Learned estimates of DFT results for real and hypothetical materials

crystal; symmetry; method; result
Au4 Bi1 Pd3; P4/mmm, No. 123; ML-DFT (r2SCAN); unscreened free-electron (Drude) plasma energy 4.86 eV
Ba4 Bi1 Ir3 O12; C2/m, No. 12; ML-DFT (r2SCAN); max. plasma freq. 0.53 eV
Co1 Os1 Ti3; I4mm, No. 107; ML-DFT (r2SCAN); average interband contribution to Im(ε) in the 800–2500 nm range 30.5
Ge1 La1 Rh1 Ru2 Sn1; Cccm, No. 66; ML-DFT (r2SCAN); spectral reflectance R(λ) at 633 nm 51.1 %